Machine-learning estimates, not calculations

We ran ML-r2SCAN+rVV10 on a Pm-3m HfRu(100)/C2/m Gd3BiO3(100) junction (remark: this method failed a lab check: work of separation) and found that its work of interfacial separation is 3.02 J/m2.
We ran ML-r2SCAN+rVV10 on a P63/mmc Ti2AlN(10-10)/I41/amd ZrSiO4(100) junction (remark: this method failed a lab check: work of separation) and found that its work of interfacial separation is 0.88 J/m2.
We ran ML-r2SCAN+rVV10 on Rh(001) bonded to PtSi(210) (remark: this method has passed no lab check, and failed one on pairs that react) and found that its work of separation (WoS) is 4.01 J/m2.
We ran ML-r2SCAN+rVV10 on a P6/mmm LaCu2(0001)/Pnma HfSi(210) junction and found that its work of interfacial separation is 2.63 J/m2.
We ran ML-r2SCAN+rVV10 on a R-3m CdCN2(01-12)/Fm-3m NdN(100) junction and found that its work of interfacial separation is 1.05 J/m2.
When F-43m SiC(111)B on P63/mmc MoS2(0001) is calculated with ML-r2SCAN+rVV10, the work of interfacial separation is 0.59 J/m2.
When a Cmcm TiSi2(001)/P42/mnm MoO2(001) junction is calculated with ML-r2SCAN+rVV10, the work of interfacial separation is 2.16 J/m2.
We ran ML-r2SCAN+rVV10 on a P-421c Pd4S(110)/P-4m2 HgCdTe2(100) [zincblende (110)] junction (remark: this method failed a lab check: work of separation) and found that its work of interfacial separation is 1.84 J/m2.
We ran ML-r2SCAN+rVV10 on a Pm-3m TiTc(110)/P-3m1 Ag2F(01-11) junction and found that its work of interfacial separation is 2.83 J/m2.
We ran ML-r2SCAN+rVV10 on a P63/mmc Zr3Al3C5(0001)/F-43m TiNiSn(110) junction (remark: this method failed a lab check: work of separation) and found that its work of interfacial separation is 2.78 J/m2.
When P4/nmm NdSF(001) on I41/amd HfSiO4(101) is calculated with ML-r2SCAN+rVV10, the work of interfacial separation is 0.95 J/m2.
When a P4/mmm BaNb4O6(001)/P63/mmc Sr(10-10) junction is calculated with ML-r2SCAN+rVV10, the work of interfacial separation is 2.21 J/m2.
When an I4/mmm Mn2Au(001)/P42/mnm GeO2(100) junction is calculated with ML-r2SCAN+rVV10 (remark: this method failed a lab check: work of separation), the work of interfacial separation is 2.12 J/m2.
When a Pnma HfSi(210)/I41md TaP(001) junction is calculated with ML-r2SCAN+rVV10, the work of interfacial separation is 3.94 J/m2.
We ran ML-r2SCAN+rVV10 on R3m GeTe(11-20) on R-3m KYS2(10-14) and found that its work of interfacial separation is 0.48 J/m2.
We ran ML-r2SCAN+rVV10 on Pm-3m YAg(100) on P41212 SiO2(001) (remark: this method failed a lab check: work of separation) and found that its work of interfacial separation is 3.41 J/m2.
When an Im-3m K(110)/F-43m InP(100) junction is calculated with ML-r2SCAN+rVV10 (remark: this method failed a lab check: work of separation), the work of interfacial separation is 1.22 J/m2.
We ran ML-r2SCAN+rVV10 on a Pm-3m PrCd(111)/P-6m2 InSe(0001) junction (remark: this method failed a lab check: work of separation) and found that its work of interfacial separation is 1.74 J/m2.
We ran ML-r2SCAN+rVV10 on Pm-3m ScRh3(100) on P-3m1 AgScSe2(10-14) (remark: this method failed a lab check: work of separation) and found that its work of interfacial separation is 2.46 J/m2.
When a Pnma Pd3B(010)/R-3c LaAlO3(0001) junction is calculated with ML-r2SCAN+rVV10 (remark: this method failed a lab check: work of separation), the work of interfacial separation is 1.24 J/m2.
When a P63/mmc C(0001)/P63/mmc Zr3Al3C5(0001) junction is calculated with ML-r2SCAN+rVV10, the work of interfacial separation is 0.97 J/m2.
We ran ML-r2SCAN+rVV10 on a Fm-3m Rb2TeCl6(111)/Fd-3m Ge(111) junction and found that its work of interfacial separation is 0.47 J/m2.
When R-3m PdCoO2(01-12) on P-3m1 MgAl2C2(0001) is calculated with ML-r2SCAN+rVV10 (remark: this method failed a lab check: work of separation), the work of interfacial separation is 1.97 J/m2.
We ran ML-r2SCAN+rVV10 on a P63/mmc Ta2AlC(0001)/R-3m MoB2(10-14) junction and found that its work of interfacial separation is 5.11 J/m2.
We ran ML-r2SCAN+rVV10 on a P3121 IrGe4(10-11)/R-3m KLaS2(10-14) junction (remark: this method failed a lab check: work of separation) and found that its work of interfacial separation is 0.69 J/m2.
When Fm-3m LaP(100) on Fddd InOF(101) is calculated with ML-r2SCAN+rVV10, the work of interfacial separation is 1.09 J/m2.
We ran ML-r2SCAN+rVV10 on P21212 Pd7Se4(100) on P42/n Hf3Ge(100) and found that its work of interfacial separation is 4.27 J/m2.
When a R-3m Ba3Nb2O8(0001)/P-3m1 MgBr2(0001) junction is calculated with ML-r2SCAN+rVV10, the work of interfacial separation is 0.22 J/m2.
We ran ML-r2SCAN+rVV10 on P-43m Cu3TaTe4(110) on Fd-3m ZnGa2O4(110) and found that its work of interfacial separation is 0.99 J/m2.
When a P63/mcm Ta5N6(10-10)/Pmc21 AlGaN2(100) [wurtzite (11-20)] junction is calculated with ML-r2SCAN+rVV10 (remark: this method failed a lab check: work of separation), the work of interfacial separation is 3.22 J/m2.
We ran ML-r2SCAN+rVV10 on a Pm-3m AuZn(111)/R-3m PtTe(0001) junction and found that its work of interfacial separation is 1.05 J/m2.
We ran ML-r2SCAN+rVV10 on a P63/m Nb3S4(11-20)/I4/mmm In(101) junction and found that its work of interfacial separation is 0.91 J/m2.